Predictions of a model fitted to DFT for known or invented materials (not calculations).

When Li(110)/rock salt-type MgO(110) is calculated with ML-r2SCAN+rVV10 (remark: this method failed a lab check), the W_sep is 1.8 J/m².
We ran ML-r2SCAN+rVV10 on Ni(111) on SrF2(111) (fluorite structure) (remark: this method failed a lab check) and found that its W_sep is 0.6 J/m².
When W(110)/rutile-type RuO2(110) is calculated with ML-r2SCAN+rVV10 (remark: this method failed a lab check), the W_sep is 3.9 J/m².
We ran ML-r2SCAN+rVV10 on Pb(001)/X1 oxyorthosilicate-type La2SiO5(100) (remark: this method failed a lab check) and found that its W_sep is 0.5 J/m².
When Sr(111)/rutile-type MgF2(110) is calculated with ML-r2SCAN+rVV10 (remark: this method failed a lab check), the W_sep is 0.7 J/m².
We ran ML-r2SCAN+rVV10 on Pt(001)/Ti-terminated 211 MAX-type Ti2AlC(0001) (remark: this method failed a lab check) and found that its W_sep is 6.5 J/m².
When Cu(001) on BaF2(110) (fluorite structure) is calculated with ML-r2SCAN+rVV10 (remark: this method failed a lab check), the W_sep is 0.4 J/m².
We ran ML-r2SCAN+rVV10 on Ce(111) on ZrO2(101) (tetragonal zirconia structure) (remark: this method failed a lab check) and found that its W_sep is 1.8 J/m².